ML estimates for real and hypothetical materials (not first-principles results)

ML-r2SCAN+rVV10 gives the 1L-PdSe₂/Sb(011̄2) interface an unrelaxed separation energy per unit area of 0.4 J/m2. ML-r2SCAN+rVV10 predicts that the 1L-TiS₃/Pd(111) interface has an unrelaxed separation energy per unit area of 1.7 J/m2. ML-r2SCAN+rVV10 gives monolayer WSe2 on WSi2(110) an unrelaxed separation energy per unit area of 0.7 J/m2. ML-r2SCAN+rVV10 gives the 1L-WSSe (Se side down)/Ni(111) interface an unrelaxed separation energy per unit area of 1.0 J/m2. ML-r2SCAN+rVV10 predicts that the 1L-PbI₂/Cd(0001) interface has an unrelaxed separation energy per unit area of 0.3 J/m2. ML-r2SCAN+rVV10 predicts that monolayer ZrS3 on Pt3Sn(111) has an unrelaxed separation energy per unit area of 0.9 J/m2. ML-r2SCAN+rVV10 predicts that the 1L-HfSe₂/Mo(111) interface has an unrelaxed separation energy per unit area of 1.7 J/m2. ML-r2SCAN+rVV10 predicts that the 1L-ZrSe₂/Td-WTe₂ interface has an unrelaxed separation energy per unit area of 0.3 J/m2. ML-r2SCAN+rVV10 gives the 1L-MoSe₂/PdBi₂ interface an unrelaxed separation energy per unit area of 0.4 J/m2. ML-r2SCAN+rVV10 gives the 1L-MoSe₂/Td-MoTe₂ interface an unrelaxed separation energy per unit area of 0.3 J/m2. ML-r2SCAN+rVV10 predicts that monolayer h-BN on VSe2 has an unrelaxed separation energy per unit area of 0.3 J/m2. ML-r2SCAN+rVV10 predicts that the 1L-Bi₂Te₃/PtTe interface has an unrelaxed separation energy per unit area of 0.3 J/m2. ML-r2SCAN+rVV10 gives the 1L-GeS/Ni(111) interface an unrelaxed separation energy per unit area of 2.1 J/m2. ML-r2SCAN+rVV10 predicts that the 1L-Sb₂Te₃/W(110) interface has an unrelaxed separation energy per unit area of 3.1 J/m2. ML-r2SCAN+rVV10 predicts that the 1L-ZrNCl/Pd(100) interface has an unrelaxed separation energy per unit area of 0.6 J/m2. ML-r2SCAN+rVV10 gives the 1L-HfS₂/NiSi₂(110) interface an unrelaxed separation energy per unit area of 0.4 J/m2.